Neural-network predictions for possibly hypothetical materials (not calculations)

With ML-r2SCAN, we obtain for SrAs2O6 [P63/mcm] a vibrational free energy at 600 K of -18 meV per atom. Calculations on Hf4Ta7TiSn5B2 [F-43m] with ML-r2SCAN yield a vibrational free energy at 600 K of -153 meV per atom. With ML-r2SCAN, we obtain for FeCoRhS<sub>4</sub> [No. 74] a vibrational free energy at 600 K of -86 meV per atom. Calculations on MgSnSe<sub>2</sub> [No. 156] with ML-r²SCAN+rVV10 yield a vibrational free energy at 600 K of -196 meV per atom. Calculations on Ca<sub>2</sub>V<sub>2</sub>O<sub>7</sub> [No. 2] with ML-r2SCAN yield a vibrational free energy at 600 K of -41 meV per atom. With ML-r²SCAN+rVV10, we obtain for NpBeSnAs<sub>3</sub> [No. 1] a vibrational free energy at 600 K of -162 meV per atom. With ML-r²SCAN+rVV10, we obtain for GdOCl [P4/nmm] a vibrational free energy at 600 K of -112 meV per atom. Calculations on K2PbCl6 [Fm-3m] with ML-r²SCAN+rVV10 yield a vibrational free energy at 600 K of -219 meV per atom. With ML-r²SCAN+U, we obtain for MnMoF<sub>6</sub> [No. 2] a vibrational free energy at 600 K of -97 meV per atom. Calculations on Ba<sub>2</sub>MgAs<sub>2</sub> [No. 36] with ML-r²SCAN+rVV10 yield a vibrational free energy at 600 K of -200 meV per atom. Calculations on Mg<sub>2</sub>Pd<sub>3</sub>O<sub>8</sub> [No. 12] with ML-r2SCAN yield a vibrational free energy at 600 K of -17 meV per atom. With ML-r²SCAN+rVV10, we obtain for PbPtF6 [R-3] a vibrational free energy at 600 K of -117 meV per atom. Calculations on CuTi<sub>2</sub>O<sub>5</sub> [No. 15] with ML-r²SCAN+U yield a vibrational free energy at 600 K of -34 meV per atom. Calculations on ZnTi6N4 [P-3m1] with ML-r2SCAN yield a vibrational free energy at 600 K of -39 meV per atom. With ML-r2SCAN, we obtain for TlYW2O8 [C2/c] a vibrational free energy at 600 K of -65 meV per atom. With ML-r2SCAN, we obtain for Y2RuSi2 [C2/m] a vibrational free energy at 600 K of -124 meV per atom. With ML-r²SCAN+rVV10, we obtain for CsTlBr<sub>4</sub> [No. 19] a vibrational free energy at 600 K of -289 meV per atom. With ML-r²SCAN+U, we obtain for Sr<sub>4</sub>Ni<sub>3</sub>O<sub>7</sub>(BO<sub>3</sub>) [No. 38] a vibrational free energy at 600 K of -60 meV per atom. With ML-r²SCAN+U, we obtain for Ba3Fe2AcO9 [P63mc] a vibrational free energy at 600 K of -97 meV per atom. With ML-r²SCAN+rVV10, we obtain for Ac<sub>3</sub>Ho<sub>2</sub>Cr<sub>2</sub>Bi<sub>3</sub>S<sub>11</sub> [No. 2] a vibrational free energy at 600 K of -172 meV per atom. Calculations on Ti<sub>3</sub>W<sub>5</sub>Ir<sub>2</sub> [No. 123] with ML-r2SCAN yield a vibrational free energy at 600 K of -148 meV per atom. With ML-r²SCAN+rVV10, we obtain for K<sub>2</sub>CuCl<sub>3</sub> [No. 62] a vibrational free energy at 600 K of -193 meV per atom. With ML-r2SCAN, we obtain for Sr<sub>6</sub>GaIr<sub>2</sub>O<sub>12</sub> [No. 12] a vibrational free energy at 600 K of -85 meV per atom. Calculations on monoclinic Cs4KRb3Ge4Te4S8 [No. 15] with ML-r²SCAN+rVV10 yield a vibrational free energy at 600 K of -219 meV per atom. With ML-r2SCAN, we obtain for Cs<sub>2</sub>TiGeO<sub>5</sub> [No. 129] a vibrational free energy at 600 K of -99 meV per atom. With ML-r²SCAN+U, we obtain for FeGeAsO<sub>6</sub> [No. 102] a vibrational free energy at 600 K of -5 meV per atom. Calculations on hexagonal Nd3MnInSe7 [No. 173] with ML-r2SCAN yield a vibrational free energy at 600 K of -201 meV per atom. With ML-r2SCAN, we obtain for Ti<sub>4</sub>RhBi<sub>2</sub> [No. 140] a vibrational free energy at 600 K of -174 meV per atom. Calculations on TaSi<sub>4</sub>N<sub>7</sub> [No. 186] with ML-r2SCAN yield a vibrational free energy at 600 K of 38 meV per atom. With ML-r2SCAN, we obtain for Sr2Ti3O8 [C2/m] a vibrational free energy at 600 K of -51 meV per atom. Calculations on RbNaSe [P4/nmm] with ML-r²SCAN+rVV10 yield a vibrational free energy at 600 K of -220 meV per atom. Calculations on Rb2Dy2MnAl6Cl28 [P4/mmm] with ML-r²SCAN+rVV10 yield a vibrational free energy at 600 K of -163 meV per atom.